Machine-learning estimates, not calculations

| crystal | symmetry | case | functional | remark | result |
|---|---|---|---|---|---|
| rhombohedral AlLaO₃ | R-3c, #167 | vanadium diffusing interstitially, q = +5 | ML-HSE06 | - | migration barrier 2.64 eV |
| wurtzite ZnO | - | interstitial Cu next to interstitial Mn | ML-predicted HSE06 | shallow levels aren't counted | +1/0 ionization level above the VBM 2.41 eV |
| rutile SnO2 | P42/mnm | Na_Sn-Nb_Sn pair | estimated HSE06 | shallow levels aren't counted | E(-1/-2) − E_VBM 1.29 eV |
| 4H-SiC | - | nearest-neighbor pair of a C interstitial and Ba at a Si site | ML-estimated HSE06 | - | neutral-state association energy 3.04 eV |
| α-Al2O3 | - | Na_i interstitial beside beryllium replacing an aluminum atom | ML-estimated HSE06 | shallow levels aren't counted | +1/0 charge-state transition energy above the VBM 0.77 eV |
| wurtzite GaN | P63mc | Al on Ga's site next to interstitial vanadium (V, which isn't a vacancy) | estimated hybrid DFT (HSE06) | - | complex binding energy for (Al<sub>Ga</sub>-vanadium<sub>i</sub>)<sup>+2</sup> from Al<sub>Ga</sub><sup>0</sup> + vanadium<sub>i</sub><sup>+2</sup> (energy cost of separating the pair) 0.02 eV |
| ZnSe | F-43m | Mo interstitial in charge state +2, zinc-blende | estimated r2SCAN | - | activation energy for migration 0.97 eV |
| polar orthorhombic HfO2 | Pca21 | substitutional Ta on the Hf site next to a single Fe atom replacing Hf | ML-HSE06 | - | binding energy, neutral complex from neutral partners 3.59 eV |